A fitted model's guesses for materials that may not exist (not first-principles results).

ML-r2SCAN+rVV10 run on Cs2Sr2HfTi2O8F2 (Fmm2) finished: conduction-band effective mass = 1.0 m₀